Approximate values from a learned model for real and hypothetical materials (not first-principles results):

Q: What does ML-r²SCAN+rVV10 give for orthorhombic BaSO4 [Pban]?
A: The effective mass of holes is 5.1 m0.

Task: estimate the ML-r²SCAN result for an amorphous SiO2/HfO2 stack with an oxide layer whose cations are 50% neodymium and 50% titanium (remark: a learned potential made the glass; this method failed a lab check; the HfO2 is largely crystalline).
Answer: change in threshold voltage -0.301 V

Q: What does ML-r²SCAN with HSE06 band edges give for N on O's site in CaNb2O4 [Pbcm] (remark: further charges may be stable)?
A: The acceptor level (0/−) above E_v is 0.05 eV.

Q: What does ML-r²SCAN+rVV10 give for trigonal GdInTeO6 [P3m1] (remark: without LO-TO splitting)?
A: The top zone-centre optical mode is 733 cm⁻¹.

Task: estimate the ML-r²SCAN+rVV10 result for cubic CsRb5Ra3Br9N [I4_132] (at 300 K).
Answer: isotopically pure lattice thermal conductivity 0.43 W m-1 K-1

Q: What does ML-r²SCAN+rVV10 give for cubic lithium magnesium phosphide LiMgP [P-43m] (remark: without LO-TO splitting)?
A: The top zone-centre optical mode is 384 cm⁻¹.

Q: What does ML-r²SCAN+rVV10 give for the (-111) surface of Ta2AsPC3F8 [P1]?
A: The γ_surf is 0.16 J/m2.

Q: What does ML-r²SCAN give for a neutral missing oxygen atom in orthorhombic Sr6Sb3O [Cmc2_1] (O-rich)?
A: The formation energy E_f is 5.84 eV.

Q: What does ML-r²SCAN give for FrOs2O6 [P4mm]?
A: The ħω_p is 2.27 eV.

Q: What does ML-r²SCAN with hybrid band edges give for the a-MgO/single-layer WS2 heterojunction (remark: a learned potential made the glass; this method failed a lab check)?
A: The electron injection barrier is 2.62 eV.

Task: estimate the ML-HSE result for LiPrSe2 [P1].
Answer: high-frequency dielectric constant 6.29

Task: estimate the ML-r²SCAN+rVV10 result for the (101) monoclinic Y4CCl5F3 surface [C2].
Answer: ionization potential (IP) 5.09 eV

Q: What does ML-r²SCAN give for the (010) orthorhombic mercury niobium oxide HgNb2O6 surface [Pbcn]?
A: The ionization potential (IP) is 7.99 eV.

Task: estimate the ML-r²SCAN result for an amorphous SiO2/HfO2 stack with an oxide layer whose cations are 50% cesium and 50% thorium (remark: a learned potential made the glass; this method failed a lab check; the HfO2 is largely crystalline).
Answer: change in threshold voltage -1.159 V

Q: What does ML-r²SCAN+rVV10 give for tetragonal K3Zr2Sn2Pt3I21 [P-4]?
A: The effective mass of holes is 3.5 m0.

Task: estimate the ML-r²SCAN+rVV10 result for monoclinic K9Ho4Ta3Te2Se16 [P2_1/m].
Answer: electron band mass 1.46 m0